crystal & symmetry & functional & remark & result \\
\hline
amorphous Ti50Ta50 & - & ML-r2SCAN & a learned potential made the glass; the modulus is about 15% above a fully relaxed glass's & E 101 GPa \\
Cd(H2AsO2)2 & P-1 & ML-r²SCAN+D4 & without LO-TO splitting & highest Γ-point phonon frequency 2782 cm-1 \\
ZnTe/In0.4375Al0.3125Ga0.25As on GaSb(110) & - & ML-HSE06 + SOC & this method failed a lab check & conduction band offset of In₀.₄₃₇₅Al₀.₃₁₂₅Ga₀.₂₅As with respect to ZnTe -1.34 eV \\
rhombohedral GaGeO₃(14-50) slab & R-3, rhombohedral & ML-r2SCAN & - & ionisation energy 6.67 eV \\